Within ML-r²SCAN, Eu$_{3}$Ga$_{5}$O$_{12}$ [#53] is found to have a distance to the next valence band of its spin of 0.000 eV.

Ba$_{2}$FeLuO$_{5}$ [#36] was studied in ML-r2SCAN+U, where its distance to the next valence band of its spin equals 0.002 eV.

F$_{12}$Gd$_{3}$KSr [#2] was studied in ML-r²SCAN, where its distance to the next valence band of its spin equals 0.008 eV.

Within ML-r2SCAN+rVV10, LuNa$_{2}$PuS$_{4}$ [#10] is found to have a distance to the next valence band of its spin of 0.175 eV.

C7H7ClCoS2O4 [C2/c] was studied in ML-r2SCAN+rVV10, where its distance to the next valence band of its spin equals 0.008 eV.

Within ML-r2SCAN+U, C$_{3}$Cl$_{20}$FK$_{8}$U$_{4}$ [#62] is found to have a distance to the next valence band of its spin of 0.000 eV.

CuF$_{4}$Ni [#7] was studied in ML-r2SCAN+U, where its distance to the next valence band of its spin equals 0.041 eV.

Within ML-r2SCAN+U, F$_{8}$Na$_{6}$Ni [#148] is found to have a distance to the next valence band of its spin of 0.000 eV.

C18H28CoBr14O2Cr2 [P-1] was studied in ML-r2SCAN+rVV10, where its distance to the next valence band of its spin equals 0.045 eV.

CdMgMn$_{3}$O$_{8}$ [#8] was studied in ML-r2SCAN+U, where its distance to the next valence band of its spin equals 0.117 eV.

CrF$_{6}$Sr [#12] was studied in ML-r2SCAN+U, where its distance to the next valence band of its spin equals 0.060 eV.

Within ML-r2SCAN+U, Y11CuW12O48 [Pnma] is found to have a distance to the next valence band of its spin of 0.001 eV.

Within ML-r2SCAN+U, Mn3Al4Cr2O12 [C2/m] is found to have a distance to the next valence band of its spin of 0.022 eV.

BeF$_{6}$GdRb [#11] was studied in ML-r²SCAN, where its distance to the next valence band of its spin equals 0.000 eV.

Cl$_{17}$CrInPW$_{4}$ [#1] was studied in ML-r2SCAN+U+rVV10, where its distance to the next valence band of its spin equals 0.066 eV.

brownmillerite-type Co$_{2}$La$_{2}$O$_{5}$ was studied in ML-r2SCAN+U, where its distance to the next valence band of its spin equals 0.001 eV.

Within ML-r2SCAN+U, ZnFeSiF8 [P4/m] is found to have a distance to the next valence band of its spin of 0.533 eV.

Within ML-r2SCAN+U, BaMgMo$_{3}$O$_{8}$ [#186] is found to have a distance to the next valence band of its spin of 0.006 eV.

Cs$_{2}$NiO$_{12}$Po$_{3}$ [#2] was studied in ML-r²SCAN, where its distance to the next valence band of its spin equals 0.070 eV.

CoCsS$_{3}$Zr [#11] was studied in ML-r²SCAN, where its distance to the next valence band of its spin equals 0.142 eV.

Within ML-r²SCAN, LiSe$_{8}$UY$_{2}$ [#22] is found to have a distance to the next valence band of its spin of 0.090 eV.

CuMnO$_{8}$SrV$_{2}$ [#2] was studied in ML-r2SCAN+U, where its distance to the next valence band of its spin equals 0.097 eV.

CrLaS$_{3}$ [#62] was studied in ML-r²SCAN, where its distance to the next valence band of its spin equals 0.049 eV.

Within ML-r2SCAN+U, Np$_{4}$O$_{12}$Rb$_{3}$ [#166] is found to have a distance to the next valence band of its spin of 0.048 eV.

Within ML-r2SCAN+U, BaF$_{24}$Mo$_{4}$NaSr$_{3}$ [#148] is found to have a distance to the next valence band of its spin of 0.006 eV.

La2MnGeSe5 [Cmc21] was studied in ML-r2SCAN+rVV10, where its distance to the next valence band of its spin equals 0.117 eV.

Within ML-r2SCAN+U, CaCo$_{2}$F$_{6}$ [#102] is found to have a distance to the next valence band of its spin of 0.003 eV.

B$_{2}$MnNiO$_{6}$ [#148] was studied in ML-r2SCAN+U, where its distance to the next valence band of its spin equals 0.044 eV.

AlBr$_{5}$Cl$_{6}$Cs$_{3}$Cu$_{3}$ [#4] was studied in ML-r2SCAN+U+rVV10, where its distance to the next valence band of its spin equals 0.010 eV.

Within ML-r2SCAN+U, CrO$_{6}$TaZr [#102] is found to have a distance to the next valence band of its spin of 0.000 eV.

Within ML-r²SCAN, Fr$_{3}$O$_{6}$PuRb$_{2}$ [#12] is found to have a distance to the next valence band of its spin of 0.012 eV.

Within ML-r2SCAN+U, Cu$_{3}$FeMo$_{4}$O$_{24}$Sr$_{8}$ [#12] is found to have a distance to the next valence band of its spin of 0.109 eV.